Machine-learning estimates, not calculations

formula  symmetry  case  theory  result
magnesium monoxide  -  N_O–Sr_Mg pair  estimated HSE06  binding energy of the complex for N_O[+3] + Sr_Mg[0] -> (N_O-Sr_Mg)[+3] (positive means attraction) 0.81 eV
2H-tungsten(IV) sulfide  -  Ga_W–S_i pair  ML-HSE06  binding energy of the complex for E_F = E_v + E_g/2 (positive means attraction) 0.43 eV
monoclinic zirconium oxide  -  Cu_Zr–Hf_Zr pair  estimated HSE06  binding energy of the complex for Cu_Zr[0] + Hf_Zr[0] -> (Cu_Zr-Hf_Zr)[0] (positive means attraction) 0.04 eV
monoclinic hafnium dioxide  P21/c, no. 14  C_Hf–Si_Hf pair  surrogate HSE06  binding energy of the complex for C_Hf[+2] + Si_Hf[+1] -> (C_Hf-Si_Hf)[+3] (positive means attraction) 1.18 eV
bixbyite indium sesquioxide  -  Ni_In–F_i pair  ML-predicted HSE06  binding energy of the complex for Ni_In[−1] + F_i[−1] -> (Ni_In-F_i)[−2] (positive means attraction) -0.26 eV
zircon-type hafnium(IV) silicate  -  Nb_Hf–Si_Hf pair  ML-predicted HSE06  binding energy of the complex for Nb_Hf[−1] + Si_Hf[−1] -> (Nb_Hf-Si_Hf)[−2] (positive means attraction) 0.29 eV
zinc-blende SiGe  F-43m  Se on Si's site next to Sn on Ge's site, an ordered alloy  estimated HSE06  binding energy of the complex for E_F = E_v + E_g/2 (positive means attraction) 0.2 eV
C  Fd-3m  Fe on C's site next to Zr on C's site  surrogate HSE06  binding energy of the complex for Fe_C[+1] + Zr_C[0] -> (Fe_C-Zr_C)[+1] (positive means attraction) 1.44 eV
wurtzite GaN  P63mc  Cl on N's site next to P on N's site  ML-estimated HSE06  binding energy of the complex for Cl_N[0] + P_N[0] -> (Cl_N-P_N)[0] (positive means attraction) 0.1 eV
3C-carborundum  -  complex of vanadium replacing C and a C vacancy  ML-predicted HSE06  binding energy of the complex for vanadium_C[+1] + V_C[+1] -> (vanadium_C-V_C)[+2] (positive means attraction) 1.1 eV
h-boron nitride  P63/mmc, no. 194  B_N–Ti_B pair  ML-estimated HSE06  binding energy of the complex for neutral defects (positive means attraction) 1.75 eV
zinc-blende GaAs  F-43m  C on Ga's site next to interstitial N  ML-estimated HSE06  binding energy of the complex for p-type limit, E_F = E_v (positive means attraction) 0.85 eV
tetragonal strontium titanium oxide  -  Ni_Ti–Si_Sr pair  ML-predicted HSE06  binding energy of the complex for Ni_Ti[−2] + Si_Sr[+2] -> (Ni_Ti-Si_Sr)[0] (positive means attraction) 0.42 eV
sapphire (aluminium oxide)  -  Ga_Al–Te_O pair  ML-predicted HSE06  binding energy of the complex for Ga_Al[−2] + Te_O[0] -> (Ga_Al-Te_O)[−2] (positive means attraction) 1.04 eV
diamond cubic Si  Fd-3m  Sb on Si's site next to interstitial Fe  ML-predicted HSE06  binding energy of the complex for neutral defects (positive means attraction) 0 eV
aluminium nitride  -  Fe_Al–Mn_Al pair  estimated HSE06  binding energy of the complex for neutral defects (positive means attraction) 0.23 eV
beta-gallia  C2/m, no. 12  Cl_O–Sr_Ga pair  ML-HSE06  binding energy of the complex for Cl_O[+1] + Sr_Ga[+1] -> (Cl_O-Sr_Ga)[+2] (positive means attraction) 0.11 eV
cubic zinc(II) sulfide  -  P_Zn–H_i pair  ML-estimated HSE06  binding energy of the complex for P_Zn[+1] + H_i[−1] -> (P_Zn-H_i)[0] (positive means attraction) 1.65 eV
indium gallium zinc oxide  P2/m, no. 10  Mg_Zn–O_i pair, ordered arrangement of the alloy atoms  estimated HSE06  binding energy of the complex for Mg_Zn[0] + O_i[+1] -> (Mg_Zn-O_i)[+1] (positive means attraction) 0.11 eV
CuAu-I ordered In0.5Ga0.5As  -  Ge_In–Li_i pair, ordered arrangement of the alloy atoms  estimated HSE06  binding energy of the complex for n-type limit, E_F = E_c (positive means attraction) -0.37 eV
molybdenite (molybdenum(IV) sulfide)  P63/mmc, no. 194  Ti_Mo–Ti_Mo pair  ML-estimated HSE06  binding energy of the complex for Ti_Mo[−2] + Ti_Mo[−1] -> (Ti_Mo-Ti_Mo)[−3] (positive means attraction) -0.69 eV
germanium  -  Bi_Ge–N_Ge pair  ML-HSE06  binding energy of the complex for neutral defects (positive means attraction) 1.69 eV
2H-tungsten(IV) selenide  -  N_Se–P_Se pair  surrogate HSE06  binding energy of the complex for N_Se[0] + P_Se[0] + h⁺ -> (N_Se-P_Se)[+1] (positive means attraction) 0.44 eV
cubic yttrium(III) oxide  -  Si_Y–Li_i pair  estimated HSE06  binding energy of the complex for neutral defects (positive means attraction) 1.97 eV